Properties predicted by machine learning for materials that may not exist (not first-principles results).

MnGaPS5 (space group C2), (10-1) surface by ML-r2SCAN+rVV10 → valence band maximum below the vacuum level 5.90 eV
R-3 Y₆WO₁₂(10-11) covered by R-3c Al₂O₃(01-12) by ML-r2SCAN+rVV10 with HSE06 band edges → valence band step from Y₆WO₁₂ to Al₂O₃ -0.44 eV
UY₆O₁₂(0001) slab (space group R-3) by ML-r²SCAN → valence band maximum below the vacuum level 6.06 eV
SrGeP₂O₈ (space group C2) by ML-HSE → estimated band gap Eg 6.44 eV
AlGaO₃ (space group Pna2₁), nitrogen-for-oxygen substitution by ML-HSE (remark: further charges may be stable) → acceptor ionization energy (0/−) 1.90 eV
Pb(111) on Sr-ended SrHfO3(010) (orthorhombic perovskite structure) by ML-r2SCAN+rVV10 with HSE06 band edges → electron Schottky barrier 2.75 eV
ZnGe(TaO4)2 (space group C2/m) by ML-HSE → ion-clamped dielectric constant 4.36
amorphous SiO2/HfO2 with an oxide layer of 75% Pa and 25% Cs by ML-r²SCAN (remark: a learned potential made the glass; this method failed a lab check; the HfO2 is largely crystalline) → ΔVt -0.568 V
K0.5Ag0.5TaO3/AgTa0.5Nb0.5O3 on SrTiO3(001) by an ML model of a dielectric-dependent hybrid with spin–orbit coupling (remark: this method failed a lab check) → valence band step from AgTa₀.₅Nb₀.₅O₃ to K₀.₅Ag₀.₅TaO₃ -0.47 eV
Co(0001) coating on Ga₂O₃(11−20) (corundum structure) by ML-r2SCAN+rVV10 with HSE06 band edges → electron Schottky barrier 0.89 eV
Y₄Ca₄Te₅Se₄O₁₀ (space group Cm) by ML-r2SCAN and r2SCAN+rVV10 → ion-clamped dielectric constant 8.3
Fm-3m Mg₂Si(110) covered by Fm-3m RbH(110) by ML-r2SCAN+rVV10 with HSE06 band edges → valence band step from Mg₂Si to RbH -3.08 eV
1L-PdS₂ contacted by RhTe₂ by ML-r2SCAN+rVV10 with HSE06 band edges (remark: this method failed a lab check) → electron Schottky barrier 0.96 eV
amorphous Ge33Sn16S51 by ML-r2SCAN+rVV10 (remark: a learned potential made the glass) → density 4.02 g/cm3
In0.3125Ga0.6875Sb/InAs on In0.375Ga0.625Sb(001) by ML-HSE06 with spin–orbit coupling (remark: this method failed a lab check) → conduction band step from In₀.₃₁₂₅Ga₀.₆₈₇₅Sb to InAs -0.69 eV
Sc₂MgO₄ (space group Fd-3m), temperature: 300 by ML-r²SCAN → average lattice thermal conductivity κL at 300 K without isotope scattering (Boltzmann transport equation, r2SCAN) 24.0 W/mK